the Hg0.25Zn0.75Te/CdSe heterojunction on a (001) Hg0.25Zn0.75Te substrate was studied in ML-HSE06 with spin–orbit coupling (remark: this method failed a lab check), where its electron barrier from the first layer into the second equals -0.8 eV. Within ML-HSE06 with spin–orbit coupling, the In0.75Ga0.25As0.9375P0.0625/In0.125Al0.875As0.25Sb0.75 heterojunction on a (001) ZnSe0.25Te0.75 substrate (remark: this method failed a lab check) is found to have an electron barrier from the first layer into the second of 1.1 eV.